# Predictions of a model fitted to DFT for materials that may not exist

With ML-r2SCAN+rVV10, we obtain for 1L h-BN on a TiN(100) electrode a unrelaxed work of separation of 0.4 J/m².

With ML-r2SCAN+rVV10, we obtain for orthorhombic Mg4Pd4Sr5 (#71) a shear modulus of 19 GPa.

With ML-r2SCAN+rVV10 with HSE06 band edges, we obtain for a Hf3Te2(001) contact on SiSe2(010) (remark: this method failed a lab check) an electron barrier of 0.6 eV.

With ML-r²SCAN, we obtain for an OsV/amorphous Al2O3 gate stack (remark: a learned potential made the glass) a unrelaxed work of separation of 2.6 J/m².

Calculations on bilayer YPSe4 with ML-r2SCAN+rVV10 (remark: this method failed a lab check) yield a work of separation of 0.24 J/m².

Calculations on Pb3Au on amorphous HfO2 with ML-r²SCAN (remark: a learned potential made the glass) yield a unrelaxed work of separation of 0.3 J/m².

Calculations on MgCu2 on top of AlN(000-1) with ML-r²SCAN yield an interface energy of 1.7 J/m².

With ML-r2SCAN+rVV10, we obtain for a Ni3Se2(01-12)/Ba4Ta2O9(10-10) junction (remark: this method failed a lab check) a work of separation of 0.6 J/m².